Calculated results with some random noise added

formula & system & theory & pair binding energy for La$_{Hf}^{0}$ + Zr$_{Hf}^{0}$ → (La$_{Hf}$–Zr$_{Hf}$)$^{0}$ (isolated defects minus complex) [eV] \\
\hline
m-hafnium oxide & lanthanum–zirconium complex (La$_{Hf}$–Zr$_{Hf}$) & approximate HSE06 & 0.2 \\